Calculated results with some random noise added

Crystal	Symmetry	System	Method	Remark	Result
molybdenite (MoS2)	P63/mmc	vacant S site immediately neighbouring one Ta atom in place of a host Mo atom	approximate HSE06	-	neutral binding energy -0.34 eV
diamond cubic Si	Fd-3m	In_Si-F_i pair	approximate HSE06	-	energy released by the reaction In_Si(-1) + F_i(+1) → In_Si–F_i(0) 0.71 eV
rutile TiO2	-	1NN complex of a vacancy on the Ti sublattice with one F atom in place of a host O atom	approximate HSE06	sensitive to the host's soft mode; F_O–v_Ti can rearrange into a lower defect	association energy for F_O(+1) + v_Ti(-4) → F_O–v_Ti(-3) 1.03 eV
alpha-quartz SiO2	P3221	complex of the S_O substitutional defect and the Si monovacancy at nearest-neighbour separation	approximate HSE06	S_O–v_Si(-4) may not be converged; v_Si(-4) may not be converged	binding energy (positive if they attract) (S_O(0) + v_Si(-4) → S_O–v_Si(-4)) 1 eV
4H-SiC	-	As substituting for Si with B on the Si sublattice as its nearest neighbour	approximate HSE06	-	neutral binding energy 3.26 eV
monoclinic ZrO2	-	one Sr atom in place of a host Zr atom directly beside N substituting for O	approximate HSE06	-	binding energy (positive if they attract) (Fermi level at the conduction band's bottom) -0.33 eV
wurtzite GaN	P63mc	Fe atom occupying a Ga site next to a Li atom at an interstitial site	approximate HSE06	-	pair binding energy for a Fermi level at mid-gap 0.18 eV
wurtzite BeO	P63mc	Be vacancy paired with the O vacancy	approximate HSE06	v_Be–v_O(-4) is lower with its parts further apart; v_Be–v_O(-4) may not be converged	binding energy of the complex formed via v_Be(-2) + v_O(-2) → v_Be–v_O(-4) -1.76 eV